ML-HSE06 gives Bi2GeS4 in Pnma an ion-clamped dielectric constant of 11.4.

ML-HSE06 gives Cs2RbAg3(CN)6 in P6_3/mmc an ion-clamped dielectric constant of 2.53.

ML-r2SCAN gives Ra3(AsO4)2 in P-3 an electronic part of the relative permittivity at the r²SCAN level of 3.08.

ML-HSE06 gives Ra2PbCeO6 in R-3 an ion-clamped dielectric constant of 4.71.

ML-HSE06 gives CdGa4As4S in R3m an ion-clamped dielectric constant of 9.5.

ML-HSE06 gives Mg4B6O12S in I-43m an ion-clamped dielectric constant of 2.81.

ML-r2SCAN+U and HSE06 gives MnFeSn2O6 in P1 an ion-clamped dielectric constant of 4.31.

ML-r2SCAN predicts that La2SO6 in P2_12_12_1 has an ion-clamped dielectric constant of 3.59.

ML-r2SCAN+U predicts that Hf3Ta6MnNi8O30 in P-1 has an ion-clamped dielectric constant of 4.92.

ML-HSE06 gives Pr3NbO4F6 in P6_3/m an ion-clamped dielectric constant of 3.22.

ML-r2SCAN+U and HSE06 gives CuAg3P8 in P-1 an ion-clamped dielectric constant of 11.2.

ML-r2SCAN+U predicts that Cd2Ni3O8 in C2/m has an ion-clamped dielectric constant of 8.3.

ML-HSE06 gives TlZn8Co15S32 in R-3m an ion-clamped dielectric constant of 9.8.

ML-r2SCAN gives AlGa4As2P3 in P1 an electronic part of the relative permittivity at the r²SCAN level of 9.6.

ML-r2SCAN predicts that As4S3 in Pnma has an electronic part of the relative permittivity at the r²SCAN level of 5.37.

ML-r2SCAN and r2SCAN+rVV10 gives CdI2 in Pnma an ion-clamped dielectric constant of 4.90.

ML-r2SCAN predicts that Cs3Rb3NaAgTe4 in P2_1 has an electronic part of the relative permittivity at the r²SCAN level of 3.94.

ML-HSE06 gives Cs2BaSc3OsO11 in P-1 an ion-clamped dielectric constant of 3.98.

ML-r2SCAN predicts that Mg2Sc5TaGe2O16 in R3 has an ion-clamped dielectric constant of 4.19.

ML-HSE06 gives Na3Al2In3TcO11 in P-1 an ion-clamped dielectric constant of 3.62.

ML-r2SCAN predicts that LiBC in F-43m has an ion-clamped dielectric constant of 8.6.

ML-r2SCAN gives Er12Al2Cd3S24 in Cm an electronic part of the relative permittivity at the r²SCAN level of 5.94.

ML-HSE06 predicts that CoMn2O4 in I41/amd has an ion-clamped dielectric constant of 4.88.

ML-HSE06 predicts that Pr3WO6I3 in P6_3/m has an ion-clamped dielectric constant of 4.98.